Predictions of a model fitted to DFT for materials that may not exist

With ML-r2SCAN+rVV10, we obtain for bilayer MnTe3 (remark: this method failed a lab check) an ideal work of separation of 0.439 J m-2. Calculations on F-43m BeSe(110) on R-3c AlF3(01-12) with ML-r2SCAN+rVV10 with HSE06 band edges yield a ΔE_v (BeSe relative to AlF3) of 6.40 eV. With ML-DD-RSH-CAM, we obtain for Li on Mg's site in Y2MgSe4 (space group Fd-3m) (remark: further charges may be stable) a (−/0) level relative to the valence band maximum of 0.30 eV. Calculations on B migration by the vacancy mechanism in Ta2RuB2 (space group P4/mnc) (path: the easiest) with ML-r2SCAN on a learned potential's paths yield a diffusion barrier of 3.15 eV. With ML-r²SCAN, we obtain for Sb3O3S (space group #162) a shear modulus of 15.8 GPa. With ML-r2SCAN with HSE06's shift, we obtain for glassy Bi0.15Si0.12Se0.58S0.15 (remark: a learned potential made the glass; this method failed a lab check) an estimated band gap energy by the Tauc method of 1.63 eV. With ML-r²SCAN, we obtain for amorphous As36Al32Y32 oxynitride with 23% N (remark: a learned potential made the glass) an energy of formation (E_form) of -2.54 eV/atom. Calculations on the (102) surface of Hg5Na10O6 (space group #38) with ML-r²SCAN yield a specific surface energy of 0.39 J m-2. With ML-r2SCAN+rVV10, we obtain for the (112) surface of Ni2Nb4CsSe12 (space group #139) a specific surface energy of 0.29 J m-2. With ML-r2SCAN+rVV10, we obtain for amorphous Ta61La33B6 oxynitride with 69% N (remark: a learned potential made the glass) a mass density of 7.99 g/cm3. Calculations on CrMgO4 (space group #167) with ML-r²SCAN yield an incompressibility of 78 GPa. With ML-r2SCAN+D3, we obtain for glassy Sb0.26S0.74 (remark: a learned potential made the glass) an estimated energy gap excluding band tails of 1.41 eV.